According to ML-r²SCAN, a stack with a mixed oxide of lutetium (50%) and radium (50%) between amorphous SiO2 and amorphous HfO2 (remark: a learned potential made the glass; this method failed a lab check; the HfO2 is largely crystalline) has a threshold shift of -0.69 V.
At the ML-r²SCAN level, a (110)-oriented Al2PdLi surface (Fm-3m, no. 225) shows a surface energy of 1.2 J/m².
At the ML-HSE06 level, the (11-20) surface of Zn3Ga2Se6 (R3) (from the bulk band edges) shows an ionization potential of 6.3 eV.
According to ML-r²SCAN, a (110)-oriented Ir2In3Hf2Ca9O19 surface (Cc, no. 9) has an ionization potential of 3.3 eV.
At the ML-r²SCAN+rVV10 level, amorphous Si44C25N26H5 at 2.643 g/cm³ (remark: a learned potential made the glass) shows a formation energy of -0.3 eV/atom.
According to ML-r²SCAN, CaPtO2 (Cmcm) has an electronic permittivity of 5.7.
At the ML-r²SCAN level, Mo2PbSrO8 (I-4m2, no. 119) shows an electronic permittivity by r2SCAN of 3.7.
At the ML-HSE06 level, AlSbSiO6 (P42nm, no. 102) shows a predicted band gap of 4.8 eV.
At the ML-r²SCAN level, amorphous Ti-Sr-Al-O-N (cation ratio Ti:Sr:Al = 73:15:12, N/(N+O) = 0.09) (remark: a learned potential made the glass) shows a formation energy of -2.8 eV/atom.
According to ML-HSE06 on a learned potential's paths, S migration by the interstitial mechanism in CeNd3S6 (P21/m) (path: the easiest) has a migration barrier of 0.7 eV.
At the ML-r²SCAN+rVV10 level, Y2ZrSe5 (Cmcm) shows a hole mass of 0.6 m_e.
At the ML-r²SCAN level, a (001)-oriented Ga2CaSi2O8 surface (P-1, no. 2) (from the bulk band edges) shows an ionization potential of 7.9 eV.
At the ML-r²SCAN level, Cu22OTe16 (Cm, no. 8) shows a predicted band gap of 0.0 eV.
At the ML-r²SCAN level, a (112)-oriented In8Cu7AuTe16 surface (I-4, no. 82) shows a surface energy of 0.3 J/m².
At the ML-PBEsol+SOC level, Au2Nb (Cmcm, no. 63) shows a resistivity at 300 K of 28 μΩ cm.
According to ML-r²SCAN, Se in dilute solid solution in Os (I-43m, no. 217) has a heat of solution from its element of 3.4 eV.
According to ML-r²SCAN, TiCa4SiO8 (P-3c1, no. 165) has a predicted band gap of 3.4 eV.
At the ML-r²SCAN+rVV10 level, amorphous HfSiSrZrOx (Hf:Si:Sr:Zr = 64:21:10:5) (remark: a learned potential made the glass) shows a formation energy of -3.5 eV/atom.
At the ML-r²SCAN+rVV10, quasi-harmonic to first order level, Li3Y7Ge2S8 (P4/mmm) shows a mean linear thermal expansion at 300 K by r2SCAN of 12 10⁻⁶/K.
According to ML-r²SCAN, a dilute Cu solute in Cr (Im-3m) has a heat of solution from its element of 0.9 eV.
According to ML-r²SCAN+rVV10 with HSE06 band edges, an O_Se center in ordered Cd0.5Mg0.5Se (Pmn21, no. 31) (remark: further charges may be stable) has a transition level above valence band (0/-1) of 2.7 eV.
At the ML-r²SCAN with HSE06 band edges level, ScGa2 on InP(001) (remark: this method failed a lab check) shows an electron barrier of 0.2 eV.
At the ML-r²SCAN level, C9H12N4S2 (Fdd2, no. 43) shows a hole mass of 8 m_e.
At the ML-r²SCAN level, a neutral V_Te center in Hg2K2TeO6 (C2/m, no. 12) (in the tellurium-rich limit) shows a defect formation energy of 9.3 eV.